{"compound": "tetragonal Be2SiSe4", "space_group": "I-4, #82", "method": "ML-r²SCAN+rVV10", "bulk modulus [GPa]": 61}
{"compound": "tetragonal Fe9As3Pd2C2O27", "space_group": "P4/nmm, #129", "system": "iron vacancy hopping, ion charge: 3, path: the easiest", "method": "ML-HSE06 on a learned potential's paths", "migration barrier [eV]": 1.68}
{"compound": "tetragonal SrPdPtSn2", "space_group": "P4/nmm, #129", "system": "(112) slab", "method": "ML-r2SCAN meta-GGA", "work function [eV]": 3.86}
{"compound": "tetragonal copper magnesium tin sulfide (Cu2MgSnS4)", "space_group": "I-42m, #121", "system": "migration of the copper interstitial, ion charge: 1, path: the easiest", "method": "ML-r²SCAN on a learned potential's paths", "migration barrier [eV]": 0.20}
{"compound": "Hf29.3Y10.8O29.9N29.9 glass", "method": "ML-r2SCAN meta-GGA", "remark": "a learned potential made the glass", "static dielectric constant": 23.4}
{"compound": "Cu2CdSnSe2S2", "space_group": "C2", "system": "Mg on Cu's site", "method": "ML-HSE06 hybrid DFT", "remark": "further charges may be stable", "transition level above valence band (+1/0) [eV]": 0.84}
{"compound": "monolayer α-In2Se3 (tetrahedral In down) on Pd(110)", "method": "ML-r²SCAN+rVV10 with HSE06 band edges", "remark": "this method failed a lab check", "electron barrier [eV]": 0.51}
{"compound": "rhombohedral Mg8Si5", "space_group": "R-3c, #167", "system": "neutral silicon vacancy defect (VSi), Si-rich", "method": "ML-r2SCAN meta-GGA", "formation energy [eV]": 0.66}
{"compound": "film of cubic PtSn2(110) on orthorhombic yttrium fluoride (010)", "method": "ML-r²SCAN+rVV10 with HSE06 band edges", "remark": "this method failed a lab check", "electron barrier [eV]": 3.84}
{"compound": "amorphous Si68Y21Sc11 oxynitride with 30% N", "method": "ML-r2SCAN meta-GGA", "remark": "a learned potential made the glass", "formation energy [eV/atom]": -2.56}
{"compound": "monoclinic Ca3Mg2Ag4", "space_group": "C2/m, #12", "system": "(100) slab", "method": "ML-r2SCAN meta-GGA", "work function [eV]": 2.84}
{"compound": "MgZnO (Mg fraction 0.1875)/MgZnO (Mg fraction 0.25) interface, coherently strained to (0001)-oriented AlN", "method": "ML-HSE06+SOC", "remark": "this method failed a lab check", "electron barrier from the first layer into the second [eV]": 0.08}
{"compound": "orthorhombic Hf4CoN2", "space_group": "Cmcm, #63", "system": "(001) slab", "method": "ML-r2SCAN meta-GGA", "surface energy [J/m2]": 2.33}
{"compound": "orthorhombic Zn2Ga3Hf", "space_group": "Cmmm, #65", "method": "ML-r2SCAN meta-GGA", "formation energy [eV/atom]": -0.21}
{"compound": "tetragonal Rb2CaCl4", "space_group": "I4/mmm, #139", "system": "(001) slab, from the bulk band edges", "method": "ML-HSE06 hybrid DFT", "ionization energy [eV]": 7.25}
{"compound": "tin gallium aluminum zinc oxide glass (Sn0.49Ga0.34Al0.09Zn0.08O1.705)", "method": "ML-r²SCAN+rVV10", "remark": "a learned potential made the glass", "density [g/cm³]": 5.93}
{"compound": "monoclinic BaAgB3S6", "space_group": "Cc, #9", "method": "ML-r2SCAN meta-GGA", "formation energy [eV/atom]": -0.84}
{"compound": "Bi4Au3N12", "space_group": "Im-3", "method": "ML-r2SCAN meta-GGA", "shear modulus [GPa]": 43.6}
{"compound": "amorphous Si71Bi29 oxynitride with 14% N", "method": "ML-r²SCAN+rVV10", "remark": "a learned potential made the glass", "Young's modulus [GPa]": 71}
{"compound": "orthorhombic silver thiophosphate (010)/orthorhombic silicon disulfide (010) heterojunction", "method": "ML-r²SCAN+rVV10 with HSE06 band edges", "valence offset (film less substrate) [eV]": 1.04}
{"compound": "Ca0.5Pb0.5SnO3/PbZr0.5Ge0.5O3 interface, coherently strained to (001)-oriented BaTiO3", "method": "an ML model of a dielectric-dependent hybrid+SOC", "remark": "this method failed a lab check", "electron barrier from the first layer into the second [eV]": -0.22}
{"compound": "TiGa3/cadmium telluride (001)", "method": "ML-r²SCAN with HSE06 band edges", "remark": "this method failed a lab check", "electron barrier [eV]": 0.37}
{"compound": "interface between crystalline HfVN2 and amorphous hafnium oxide", "method": "ML-r2SCAN meta-GGA", "remark": "a learned potential made the glass; this method failed a lab check", "effective work function [eV]": 3.52}
{"compound": "cubic Ba2ZnMoO6", "space_group": "Fm-3m, #225", "system": "iron substitutional on zinc (FeZn), in the growth that favours it most", "method": "ML-r²SCAN with HSE06 band edges", "remark": "further charges may be stable", "formation energy with Fermi level in mid gap [eV]": -1.20}
{"compound": "orthorhombic Hf4Sc3Cu3Ge", "space_group": "Pmmn, #59", "method": "ML-r²SCAN, quasi-harmonic to first order", "mean linear thermal expansion at 300 K by r2SCAN [10⁻⁶/K]": 9.7}
{"compound": "cubic zinc selenide (100)/β-SiB3(100) heterojunction, lattice match 2", "method": "ML-r²SCAN+rVV10 with HSE06 band edges", "valence offset (film less substrate) [eV]": -0.10}
{"compound": "Fd-3m Lu2Sn2O7(110) on P63/mmc WSe2(0001)", "method": "ML-r²SCAN+rVV10 with HSE06 band edges", "valence offset (film less substrate) [eV]": -1.89}
{"compound": "amorphous CaSiO3 on Ge", "method": "ML-r²SCAN with hybrid band edges", "remark": "a learned potential made the glass; this method failed a lab check", "electron barrier [eV]": 3.43}
{"compound": "Sb-Cd glass (18 at.% Cd, balance Sb)", "method": "ML-r²SCAN with HSE06's shift", "remark": "a learned potential made the glass; this method failed a lab check", "estimated Tauc gap [eV]": 0.29}
{"compound": "a-SiO2/a-HfO2 heterostructure with a ternary oxide interlayer of 50 cation% Po and 50 cation% Sc", "method": "ML-r2SCAN meta-GGA", "remark": "a learned potential made the glass; this method failed a lab check; the HfO2 is largely crystalline", "threshold shift [V]": -0.685}
{"compound": "Pt3Sn(111) coating on bismuth oxychloride (001) (matlockite structure)", "method": "ML-r²SCAN+rVV10 with HSE06 band edges", "electron barrier [eV]": 0.36}
{"compound": "interface between amorphous Tm0.6Ta0.4O1.9 and gallium nitride", "method": "ML-r²SCAN with hybrid band edges", "remark": "a learned potential made the glass; this method failed a lab check; 4f levels left out", "electron barrier [eV]": 1.64}